- Ge (R3̄m, No. 166), single aluminum impurity atom: ML-r2SCAN+rVV10 dissolution energy from the elemental solute 0.40 eV
- La (P6₃/mmc, No. 194), single titanium impurity atom: ML-DFT-r2SCAN dissolution energy from the elemental solute 0.84 eV
- V (Pm3̄n, No. 223), single aluminum impurity atom: ML-DFT-r2SCAN dissolution energy from the elemental solute -0.69 eV
- Sb (R3̄m, No. 166), single titanium impurity atom: ML-r2SCAN+rVV10 dissolution energy from the elemental solute 0.70 eV
- Pt, single tin impurity atom: ML-DFT-r2SCAN dissolution energy from the elemental solute -1.45 eV
- Zr (R3̄m, No. 166), single molybdenum impurity atom: ML-r2SCAN+rVV10 dissolution energy from the elemental solute 1.16 eV
- Cu (I4̄3m, No. 217), single indium impurity atom: ML-DFT-r2SCAN dissolution energy from the elemental solute 0.28 eV
- Ga (I4̄3m, No. 217), single scandium impurity atom: ML-DFT-r2SCAN dissolution energy from the elemental solute -1.08 eV